Surrogate-model predictions

ML-estimated HSE06 predicts that the Al_Ga substitutional defect with the Hf_In substitutional defect as its nearest neighbour in InGaZnO4 (space group P2/m) (an ordered alloy) has an equilibrium binding energy at the valence band's top of 0.06 eV.

surrogate HSE06 gives the nearest-neighbour pair of a single F interstitial and S on the N sublattice in h-BN a binding energy associated with S_N(+1) + F_i(-1) → S_N–F_i(0) of 1.91 eV.

surrogate HSE06 predicts that the 1NN complex of C occupying one Zr site with the W_Zr substitutional defect in baddeleyite (ZrO2) has a charge-conserving binding energy for C_Zr(+2) + W_Zr(+2) → C_Zr–W_Zr(+4) of 0.24 eV.

ML-HSE06 gives a Zn_Hf substitution beside Ge at a Hf site in HfSiO4 (space group I41/amd) an energy gain upon Ge_Hf(0) + Zn_Hf(-1) → Ge_Hf–Zn_Hf(-1) of 0.31 eV.

estimated HSE06 predicts that Fe substituting for In next to one Sn atom in place of a host In atom in In0.5Ga0.5As, with In and Ga in alternate (001) planes (the real alloy is mostly random) has a pair binding energy (Fe_In(0) + Sn_In(+1) → Fe_In–Sn_In(+1)) of 0.01 eV.

ML-HSE06 predicts that a complex of Ga at a N site and Li in place of one Al atom in wurtzite AlN has a complex binding energy for total charge -1 of 2.38 eV.

surrogate HSE06 gives the complex formed by vanadium at an interstitial site and Si-site Mg in 4H-SiC a binding energy (positive if they attract) (between neutral defects) of 4.77 eV.

ML-predicted HSE06 gives Zr on Ga's site next to a vacancy of Ga in zinc-blende GaP a defect-pair binding energy for Zr_Ga(+1) + v_Ga(0) → Zr_Ga–v_Ga(+1) of 0.33 eV.

ML-HSE06 predicts that the nearest-neighbour pair of interstitial K and the Zn-on-Ga substitution in beta-Ga2O3 (space group C2/m) has a defect-pair binding energy for Zn_Ga(+1) + K_i(+1) → Zn_Ga–K_i(+2) of 0.03 eV.

estimated HSE06 predicts that a F_i interstitial next to an extra, interstitial Fe atom in rutile SnO2 has a binding energy (Fermi level at the valence band's top) of 0.13 eV.

ML-estimated HSE06 gives the Ta_Hf substitutional defect next to the Be-on-Hf substitution in monoclinic HfO2 a defect-pair binding energy for Be_Hf(-2) + Ta_Hf(+1) → Be_Hf–Ta_Hf(-1) of 0.74 eV.

estimated HSE06 gives a single Sn atom replacing Al directly beside a single Mg atom replacing Al in α-Al2O3 a binding energy evaluated at the conduction band's bottom of -0.31 eV.